Estimates, from a fitted model

compound | ML-estimated thermal conductivity κ [W/(m K)]
Rb7Pt3Br13 is 0.74
Bi2CeK3S6 is 0.78
BaO2Sn is 2.0
As3Ca4O4Tl3 is 1.3
Li2Te3Mo3O16 [C2] is 1.7
ZrI0.05Br3.18 is 1.2
Ba3Ru2O7 is 2.3
FeTe9 is 1.0
Zn0.1Mn0.9As is 5.7
Be3Ga3Sb5 is 13
Fe3Hf4Li15O20 is 2.8
Cu8S6Sn is 1.0
Ba2O6ReSr is 1.6
BiLaS4Sr [P2_1/m] is 0.75
YbBiO3 is 2.4
BiCeOSe2 is 0.8